Output of a DFT surrogate

Li2SnTeO6 (R3), Sn and Li on each other's sites, charge: 0 by ML-r2SCAN → E_f (close antisite pair) 2.24 eV
Ba2CaPt6O6N6 (#148), paired Ba-on-Ca and Ca-on-Ba antisites, charge: 0 by ML-r2SCAN → E_f (close antisite pair) 1.77 eV
Sr5Sb4O15 (#164), paired Sr-on-Sb and Sb-on-Sr antisites, charge: 0 by ML-r2SCAN → E_f (close antisite pair) 4.60 eV
KMgSb (#129), paired Mg-on-K and K-on-Mg antisites, charge: 0 by ML-r2SCAN → E_f (close antisite pair) 2.32 eV
BaHgGe (#194), paired Ge-on-Hg and Hg-on-Ge antisites, charge: 0 by ML-r2SCAN → E_f (close antisite pair) 0.42 eV
Li4Sn (#87), paired Li-on-Sn and Sn-on-Li antisites, charge: 0 by ML-r2SCAN → E_f (close antisite pair) 1.75 eV
AgInSb4Se8 (#216), paired Ag-on-In and In-on-Ag antisites, charge: 0 by ML-r2SCAN → E_f (close antisite pair) 0.36 eV
Ti4VC4 (#12), paired C-on-Ti and Ti-on-C antisites, charge: 0 by ML-r2SCAN → E_f (close antisite pair) 11.49 eV
CrPt6Cu (#148), paired Cr-on-Pt and Pt-on-Cr antisites, charge: 0 by ML-r2SCAN → E_f (close antisite pair) 0.30 eV
NbV2Si6 (#21), paired V-on-Nb and Nb-on-V antisites, charge: 0 by ML-r2SCAN → E_f (close antisite pair) 0.02 eV
ZrSi (#62), paired Si-on-Zr and Zr-on-Si antisites, charge: 0 by ML-r2SCAN → E_f (close antisite pair) 5.86 eV
Li7MgTe2 (#10), paired Mg-on-Te and Te-on-Mg antisites, charge: 0 by ML-r2SCAN → E_f (close antisite pair) 1.29 eV
Rh2Ga3 (#194), paired Rh-on-Ga and Ga-on-Rh antisites, charge: 0 by ML-r2SCAN → E_f (close antisite pair) 1.85 eV
Ba10AlAgPd2Au2 (#12), paired Au-on-Ba and Ba-on-Au antisites, charge: 0 by ML-r2SCAN → E_f (close antisite pair) 1.72 eV
Ti2NbMo5 (#139), paired Mo-on-Nb and Nb-on-Mo antisites, charge: 0 by ML-r2SCAN → E_f (close antisite pair) -0.22 eV
SrHfBP3O12 (Pm), P and Hf on each other's sites, charge: 0 by ML-r2SCAN → E_f (close antisite pair) 3.46 eV